PrHg(100) [Pm-3m]/AgI(100) [F-43m] stack by ML-r2SCAN+rVV10 with HSE06 band edges (remark: this method failed a lab check; 4f levels left out) -> Schottky barrier Φn 0.45 eV